Estimated by a model fitted to DFT

We ran ML-estimated r2SCAN+rVV10 on a film of cubic ThN(100) on rhombohedral CaCO₃(101̄4) (remark: this method failed a lab check: work of separation) and found that its ideal work of separation (W_sep) is 1.02 J/m^2.
When a film of orthorhombic Ga(001) on cubic Ge(110) is calculated with ML-estimated r2SCAN+rVV10 (remark: this method failed a lab check: work of separation), the ideal work of separation (W_sep) is 1.46 J/m^2.
We ran ML-estimated r2SCAN+rVV10 on a film of hexagonal BaAg₅(101̄0) on tetragonal TiGa₃(101) and found that its ideal work of separation (W_sep) is 2 J/m^2.
When a film of orthorhombic NiSb₂(010) on orthorhombic Ir₂Si(010) is calculated with ML-estimated r2SCAN+rVV10, the ideal work of separation (W_sep) is 2.24 J/m^2.
We ran ML-estimated r2SCAN+rVV10 on Sc(0001) on HfSi2(101) (C49 structure) (remark: this method has passed no lab check, and failed one on pairs that react) and found that its separation work is 3.18 J/m^2.
When a film of tetragonal Mn₃Ga(001) on orthorhombic Bi₂Al₄O₉(010) is calculated with ML-estimated r2SCAN+rVV10 (remark: this method failed a lab check: work of separation), the ideal work of separation (W_sep) is 1.58 J/m^2.
When Fd-3m Bi2Sn2O7(110) on Pca21 ZrO2(110) is calculated with ML-estimated r2SCAN+rVV10, the ideal work of separation (W_sep) is 1.65 J/m^2.
We ran ML-estimated r2SCAN+rVV10 on a film of cubic ZnS(110) on orthorhombic LaGaO₃(110) and found that its ideal work of separation (W_sep) is 0.78 J/m^2.
When a film of orthorhombic Cu₃Al(001) on rhombohedral CuCrO₂(112̄0) is calculated with ML-estimated r2SCAN+rVV10 (remark: this method failed a lab check: work of separation), the ideal work of separation (W_sep) is 1.87 J/m^2.
We ran ML-estimated r2SCAN+rVV10 on a film of tetragonal MoSi₂(001) on cubic ZrN(100) and found that its ideal work of separation (W_sep) is 3.06 J/m^2.
We ran ML-estimated r2SCAN+rVV10 on a film of tetragonal TiAl₃(112) on rhombohedral NaHoS₂(0001) (remark: this method failed a lab check: work of separation) and found that its ideal work of separation (W_sep) is 0.46 J/m^2.
When a film of monoclinic TaSb₂(201̄) on cubic InAs(110) is calculated with ML-estimated r2SCAN+rVV10 (remark: this method failed a lab check: work of separation), the ideal work of separation (W_sep) is 0.66 J/m^2.
When Ag(001) on LiAlO2(100) (γ-LiAlO2 structure) is calculated with ML-estimated r2SCAN+rVV10 (remark: this method failed a lab check: a work of adhesion's change between two substrates), the separation work is 0.5 J/m^2.
When Pm-3m Ti3AlN(100) on Pm-3m TbMg(100) is calculated with ML-estimated r2SCAN+rVV10, the ideal work of separation (W_sep) is 2.51 J/m^2.
We ran ML-estimated r2SCAN+rVV10 on a film of cubic PtIn₂(110) on cubic NdPt₂(110) and found that its ideal work of separation (W_sep) is 2.43 J/m^2.
When a film of cubic ScSb(100) on trigonal Pr₂O₂Se(0001) is calculated with ML-estimated r2SCAN+rVV10 (remark: this method failed a lab check: work of separation), the ideal work of separation (W_sep) is 0.88 J/m^2.
When a film of cubic ScPt(110) on rhombohedral Ni₃Se₂(101̄1) is calculated with ML-estimated r2SCAN+rVV10, the ideal work of separation (W_sep) is 1.88 J/m^2.
We ran ML-estimated r2SCAN+rVV10 on a film of tetragonal Co₂B(101) on orthorhombic AuSn₄(001) and found that its ideal work of separation (W_sep) is 2.6 J/m^2.
We ran ML-estimated r2SCAN+rVV10 on a NiAl(110) coating on BN(0001) (layered boron nitride type) (remark: this method failed its lab check) and found that its separation work is 0.32 J/m^2.
We ran ML-estimated r2SCAN+rVV10 on P63/mmc Lu(10-10) on Cmcm NbB(010) and found that its ideal work of separation (W_sep) is 3.76 J/m^2.
We ran ML-estimated r2SCAN+rVV10 on a film of TaN(101̄0) (P6̄m2) on orthorhombic Gd₃GaO₆(110) (remark: this method failed a lab check: work of separation) and found that its ideal work of separation (W_sep) is 1.1 J/m^2.
We ran ML-estimated r2SCAN+rVV10 on a film of trigonal TiTe₂(0001) on rhombohedral Al₆Ge₅(112̄0) (remark: this method failed a lab check: work of separation) and found that its ideal work of separation (W_sep) is 0.72 J/m^2.
When a film of rhombohedral Sb₂Te₂Se(0001) on monoclinic ZrS₃(001) is calculated with ML-estimated r2SCAN+rVV10, the ideal work of separation (W_sep) is 0.3 J/m^2.
We ran ML-estimated r2SCAN+rVV10 on P-6m2 NbN(10-12) on Fm-3m VN(100) and found that its ideal work of separation (W_sep) is 3.48 J/m^2.
We ran ML-estimated r2SCAN+rVV10 on a film of orthorhombic Sr₂SnS₄(010) on monoclinic As₂S₃(010) and found that its ideal work of separation (W_sep) is 0.38 J/m^2.
We ran ML-estimated r2SCAN+rVV10 on a film of cubic HfMo₂(100) on cubic Mo(111) and found that its ideal work of separation (W_sep) is 5.43 J/m^2.
When a film of cubic Rb₂PbCl₆(111) on orthorhombic Rb₂PtS₂(011) is calculated with ML-estimated r2SCAN+rVV10, the ideal work of separation (W_sep) is 0.59 J/m^2.
We ran ML-estimated r2SCAN+rVV10 on Pnma Sr2Si(001) on P2/c GdTaO4(001) and found that its ideal work of separation (W_sep) is 0.93 J/m^2.
We ran ML-estimated r2SCAN+rVV10 on a film of orthorhombic YSi(001) on rhombohedral MoS₂(0001) (remark: this method failed a lab check: work of separation) and found that its ideal work of separation (W_sep) is 0.9 J/m^2.
When a Sn(100) coating on MnP-type PdSi(111) is calculated with ML-estimated r2SCAN+rVV10 (remark: this method has passed no lab check, and failed one on pairs that react), the separation work is 1.54 J/m^2.
When a film of hexagonal Mg(101̄1) on hexagonal InN(112̄0) is calculated with ML-estimated r2SCAN+rVV10 (remark: this method failed a lab check: work of separation), the ideal work of separation (W_sep) is 1.83 J/m^2.
When a film of cubic SrMg(110) on cubic YZn(100) is calculated with ML-estimated r2SCAN+rVV10, the ideal work of separation (W_sep) is 1.88 J/m^2.